Learned estimates of DFT results for materials that may not exist

ML-r2SCAN+rVV10 run on anti-Ruddlesden-Popper Ca4P2O (001) on top of monoclinic ZrSe3 (001) (remark: this method failed a lab check) finished: work of separation = 0.62 J m⁻²
ML-r2SCAN+rVV10 run on P42/mnm IrO2(110) on P63/mmc Ti3Al(0001) (remark: this method failed a lab check) finished: work of separation = 6.13 J m⁻²
ML-r2SCAN+rVV10 run on monoclinic Pt3Si (11-1) on top of β-ZrMo2O8 (20-1) (remark: this method failed a lab check) finished: work of separation = 1.10 J m⁻²
ML-r2SCAN+rVV10 run on C2/m MgV2O6(201) on R-3m KPrS2(0001) (remark: this method failed a lab check) finished: work of separation = 0.32 J m⁻²
ML-r2SCAN+rVV10 run on P-3m1 BaMg2As2(0001) on P-6m2 WN(10-10) (remark: this method failed a lab check) finished: work of separation = 0.95 J m⁻²
ML-r2SCAN+rVV10 run on cubic SrS (100) on top of rocksaline MgMoN2 (10-12) (remark: this method failed a lab check) finished: work of separation = 0.86 J m⁻²
ML-r2SCAN+rVV10 run on tetragonal SrWO4 (101) on top of orthorhombic antiperovskite Sr3SiO (010) (remark: this method failed a lab check) finished: work of separation = 1.17 J m⁻²
ML-r2SCAN+rVV10 run on Pbcn Rh2S3(100) on Fddd TiSi2(111), fit 2 (remark: this method failed a lab check) finished: work of separation = 1.75 J m⁻²
ML-r2SCAN+rVV10 run on rhombohedral RbErO2 (10-14) on top of cubic Lu2O3 (100) (remark: this method failed a lab check) finished: work of separation = 1.62 J m⁻²
ML-r2SCAN+rVV10 run on tetragonal Sn (110) on top of monoclinic TiO (20-1) (remark: this method failed a lab check) finished: work of separation = 1.80 J m⁻²
ML-r2SCAN+rVV10 run on P63/mmc Os(10-10) on F-43m InSb(111)A (remark: this method failed a lab check) finished: work of separation = 2.86 J m⁻²
ML-r2SCAN+rVV10 run on I4/mmm ZrH2(101) on Fddd TiSi2(001) (remark: this method failed a lab check) finished: work of separation = 2.67 J m⁻²
ML-r2SCAN+rVV10 run on Fm-3m RbF(100) on Pm-3m Fe4N(110) (remark: this method failed a lab check) finished: work of separation = 1.00 J m⁻²
ML-r2SCAN+rVV10 run on F-43m BAs(110) on P-3m1 Ge2As2Te5(0001) (remark: this method failed a lab check) finished: work of separation = 0.32 J m⁻²
ML-r2SCAN+rVV10 run on P4/mmm CuAu(001) on Pm-3m YZn(100) (remark: this method failed a lab check) finished: work of separation = 3.60 J m⁻²
ML-r2SCAN+rVV10 run on cubic HfN (100) on top of hexagonal WC (10-11) (remark: this method failed a lab check) finished: work of separation = 3.84 J m⁻²
ML-r2SCAN+rVV10 run on hexagonal Re (0001) on top of tetragonal BaO2 (001) (remark: this method failed a lab check) finished: work of separation = 3.74 J m⁻²
ML-r2SCAN+rVV10 run on β-BeO2H2 (001) on top of zinc-blende ZnTe (110) (remark: this method failed a lab check) finished: work of separation = 0.34 J m⁻²
ML-r2SCAN+rVV10 run on I4/mcm V5Si3(101) on Pm-3n W(111) (remark: this method failed a lab check) finished: work of separation = 5.98 J m⁻²
ML-r2SCAN+rVV10 run on Pm-3m ScPd3(100) on P42/mnm NiF2(100) (remark: this method failed a lab check) finished: work of separation = 1.55 J m⁻²
ML-r2SCAN+rVV10 run on cubic BaS (100) on top of monoclinic LuTaO4 (010) (remark: this method failed a lab check) finished: work of separation = 0.54 J m⁻²
ML-r2SCAN+rVV10 run on cubic MgSe (100) on top of D022 NbGa3 (101) (remark: this method failed a lab check) finished: work of separation = 1.00 J m⁻²
ML-r2SCAN+rVV10 run on tetragonal Zr2Si (101) on top of tetragonal CuGaS2 (101) (remark: this method failed a lab check) finished: work of separation = 2.28 J m⁻²
ML-r2SCAN+rVV10 run on Fm-3m Ni(111) on R-3m LaCuO2(01-12) (remark: this method failed a lab check) finished: work of separation = 1.47 J m⁻²